Machine-learning estimates, not calculations

Formula, Case, Theory, Remark, E(0/+) - E_VBM [eV]
β-gallium oxide, complex formed by a B dopant on a Ga site and an interstitial N atom, estimated HSE06, shallow levels aren't counted, 2.5